Estimates for ideal, clean interfaces

compound, method, remark, work of separation [J/m²]
orthorhombic BaGeO3(001) on an orthorhombic LaOS(110) substrate, ML-predicted r2SCAN+rVV10, -, 0.93
hexagonal NbB2(0001) on a γ′-Cu3Al(001) substrate, ML-predicted r2SCAN+rVV10, -, 4.08
interface between Ca(111) and Ti-terminated TiB2(0001) (aluminium diboride structure), ML-predicted r2SCAN+rVV10, "this method has passed no lab check, and failed one on pairs that react", 2.21
bcc Nb(110) on a C15 LuIr2(100) substrate, ML-predicted r2SCAN+rVV10, -, 4.46
Pm-3m SrHg(110) on Fm-3m K2O(111), ML-predicted r2SCAN+rVV10, this method failed a lab check: work of separation, 0.56
hexagonal Be(0001) on a bcc Mo(100) substrate, ML-predicted r2SCAN+rVV10, -, 4.25
anti-ThCr2Si2-type Gd2BiO2(001) on a bcc Ta(100) substrate, ML-predicted r2SCAN+rVV10, -, 3.21
cubic LaSn3(100) on a fcc Pb(110) substrate, ML-predicted r2SCAN+rVV10, -, 1.18
Mg(0001) on Li2CO3(001) (zabuyelite structure), ML-predicted r2SCAN+rVV10, this method failed a lab check: a work of adhesion's change between two substrates, 0.3
Fm-3m PbS(110) on P21/m TiS3(10-1), ML-predicted r2SCAN+rVV10, -, 0.41
tetragonal RbAlF4(100) on a rhombohedral RbDyS2(10-11) substrate, ML-predicted r2SCAN+rVV10, -, 0.53
interface between Rh(111) and TiSi2(010) (C54 structure), ML-predicted r2SCAN+rVV10, "this method has passed no lab check, and failed one on pairs that react", 4.66
trigonal Ge2Sb2Te5(0001) on a tetragonal SrO2(001) substrate, ML-predicted r2SCAN+rVV10, -, 0.28
P63/mmc ScTe(10-10) on P6/mmm NbB2(10-11), ML-predicted r2SCAN+rVV10, -, 1.24
orthorhombic NiSi(011) on an orthorhombic YSi(001) substrate, ML-predicted r2SCAN+rVV10, -, 2.65
bcc K(110) on a cubic Nb3Ge(111) substrate, ML-predicted r2SCAN+rVV10, -, 0.87